Neural-network predictions for materials that may not exist.

When CrNiIrAu in #107 is calculated with ML-r2SCAN meta-GGA, the energy of the lowest non-ferromagnetic order relative to the ferromagnetic state is -73 meV per magnetic atom.
When Sc2Ni2Ti in P4/mbm is calculated with ML-r2SCAN meta-GGA, the interband ε$_{2}$ averaged over 800–2500 nm is 42.